Q: What does ML-hybrid DFT (HSE06) give for Cu2BPtAs6 (R3)?
A: The estimated band gap is 0.00 eV.

Task: estimate the ML-hybrid DFT (HSE06) result for cubic RhAl3O (Pm-3m).
Answer: estimated band gap 0.00 eV

Task: estimate the ML-DD-r²SCANH with spin-orbit coupling result for Li7Zn4CuAs4S16 (P-1).
Answer: estimated band gap 3.03 eV

Task: estimate the ML-hybrid DFT (HSE06) result for tetragonal La2Ba3O5S (P4/mmm).
Answer: estimated band gap 3.67 eV

Q: What does ML-hybrid DFT (HSE06) give for orthorhombic GaRbBr4 (Pnma)?
A: The estimated band gap is 4.79 eV.

Q: What does ML-hybrid DFT (HSE06) give for PrRuSe2O (P21/m) (remark: 4f levels left out)?
A: The estimated band gap is 0.09 eV.

Q: What does ML-hybrid DFT (HSE06) give for orthorhombic ordered In0.5Ga1.5AuS4 (Pban)?
A: The estimated band gap is 1.53 eV.

Task: estimate the ML-hybrid DFT (HSE06) result for triclinic HgFeNbP2O8F2 (P-1).
Answer: estimated band gap 2.65 eV

Q: What does ML-hybrid DFT (HSE06) give for tetragonal Rh2ZnSiS6 (P42/nmc)?
A: The estimated band gap is 1.83 eV.

Task: estimate the ML-hybrid DFT (HSE06) result for K2Cu3C14Te4 (P6/m).
Answer: estimated band gap 0.00 eV

Q: What does ML-HSEsol give for rhombohedral In3AuNi2Ti3Li2 (R3)?
A: The estimated band gap is 0.75 eV.

Task: estimate the ML-hybrid DFT (HSE06) result for triclinic C7H14BrNO (P-1).
Answer: estimated band gap 5.96 eV

Task: estimate the ML-hybrid DFT (HSE06) result for trigonal Sn2Co6TiHf2Ge (P-3m1).
Answer: estimated band gap 0.00 eV

Task: estimate the ML-hybrid DFT (HSE06) result for K3PaSiP7RuAu3 (P21/c).
Answer: estimated band gap 0.82 eV

Q: What does ML-hybrid DFT (HSE06) give for tetragonal ZnBi2GeO6 (P4mm)?
A: The estimated band gap is 2.37 eV.

Q: What does ML-hybrid DFT (HSE06) give for monoclinic Ti5Ba5O14 (C2)?
A: The estimated band gap is 1.07 eV.

Q: What does ML-hybrid DFT (HSE06) give for triclinic MoMn2Sr12N12 (P-1)?
A: The estimated band gap is 1.02 eV.

Task: estimate the ML-hybrid DFT (HSE06) result for orthorhombic ordered KInNiI4.5Cl1.5 (Amm2).
Answer: estimated band gap 2.44 eV

Task: estimate the ML-hybrid DFT (HSE06) result for orthorhombic Cr2Al3K3F14 (Imma).
Answer: estimated band gap 2.99 eV

Task: estimate the ML-hybrid DFT (HSE06) result for triclinic Na2HP3O9 (P-1).
Answer: estimated band gap 7.44 eV

Q: What does ML-QSGW give for Mn2CdZnSe4 (I-42m)?
A: The estimated band gap is 3.26 eV.

Q: What does ML-hybrid DFT (HSE06) give for Ba7Ti6Nb2O24 (R32)?
A: The estimated band gap is 3.65 eV.

Q: What does ML-GW (G0W0 from r²SCAN) give for In7Bi3O10Cl10 (Pm)?
A: The estimated band gap is 4.25 eV.

Task: estimate the ML-hybrid DFT (HSE06) result for monoclinic Re3K2Se6 (C2/c).
Answer: estimated band gap 1.88 eV

Q: What does ML-G0W0 with spin-orbit coupling give for triclinic ordered BaSr0.5Ca0.5Sn (P-1)?
A: The estimated band gap is 0.60 eV.

Task: estimate the ML-hybrid DFT (HSE06) result for tetragonal SnCs4ZrMg2 (P4/mmm).
Answer: estimated band gap 0.00 eV

Q: What does ML-hybrid DFT (HSE06) give for monoclinic CrInBr6 (C2)?
A: The estimated band gap is 3.08 eV.

Task: estimate the ML-hybrid DFT (HSE06) result for trigonal CoMgCsH6 (P312).
Answer: estimated band gap 4.10 eV

Task: estimate the ML-hybrid DFT (HSE06) result for Mn2Si2O3F9 (P-6m2).
Answer: estimated band gap 2.28 eV

Q: What does ML-hybrid DFT (HSE06) give for triclinic Ga2VTeSe3 (P-1)?
A: The estimated band gap is 1.67 eV.

Task: estimate the ML-hybrid DFT (HSE06) result for triclinic LaI4 (P-1).
Answer: estimated band gap 2.44 eV

Q: What does ML-hybrid DFT (HSE06) give for tetragonal RuHgTeO6 (P42nm)?
A: The estimated band gap is 1.74 eV.